Estimated by a model fitted to DFT

{"compound": "HfO2", "space_group": "Pca21", "system": "Al on Hf's site next to interstitial Co", "method": "surrogate HSE06", "remark": "shallow levels aren't counted", "ε(+2/+3) − E_v [eV]": 0.38}
{"compound": "alpha-quartz SiO2", "space_group": "P3221", "system": "Cd on Si's site next to Zn on Si's site", "method": "ML-HSE06", "remark": "shallow levels aren't counted", "ε(−2/−1) − E_v [eV]": 2.97}